Machine-learning estimates, not calculations

P63/mmc K3Bi(10-10) on Pnma LaYO3(110) was studied in estimated r2SCAN+rVV10, where its separation work equals 0.73 J m⁻².
Within estimated r2SCAN+rVV10, P-3m1 NiTe2(0001) on P63/mcm Ti5Si3(10-10) is found to have a separation work of 2.46 J m⁻².
Within estimated r2SCAN+rVV10, Cmcm DyCl3(001) on P-421m BaS3(100) is found to have a separation work of 0.3 J m⁻².
cubic KMgF3(110) with a cubic V3Sb(110) overlayer was studied in estimated r2SCAN+rVV10 (remark: this method failed a lab check: work of separation), where its separation work equals 0.98 J m⁻².